Estimates, from a fitted model

# ML-estimated bulk modulus [GPa]; ML-estimated Young modulus [GPa]; ML-estimated highest phonon frequency [cm-1]
YMnGe2O7 is 120 140 878
Bi1.57Sb0.43Te3 is 37 49 145
Ti(FeSb3)4 is 90 140 271
Cr2Ga2C is 130 190 602
Ba2BAsO5 is 60 72 1253
Cu1.77K0.03S is 78 64 311
PrEr is 38 51 121
As2Ba0.96Fe2K0.04 is 67 90 266